Output of a DFT surrogate for materials that may not exist (not simulated directly).

When Ti and Ba on each other's sites in Ba4TiO6 [R-3c] (charge: 0) is calculated with ML-DFT-r2SCAN, the swap energy ΔE_swap for two nearby atoms is 3.47 eV. We ran ML-DFT-r2SCAN on a pair of Nb_Zn and Zn_Nb antisite defects in Nb4ZnFe3 [Pbca] (charge: 0) and found that its swap energy ΔE_swap for two nearby atoms is 0.59 eV. When Sr and Hf on each other's sites in Sr6HfO8 [Fm-3m] (charge: 0) is calculated with ML-DFT-r2SCAN, the swap energy ΔE_swap for two nearby atoms is 2.59 eV. We ran ML-r²SCAN+rVV10 on a pair of Be_S and S_Be antisite defects in BeS [Cmcm] (charge: 0) and found that its swap energy ΔE_swap for two nearby atoms is 8.38 eV.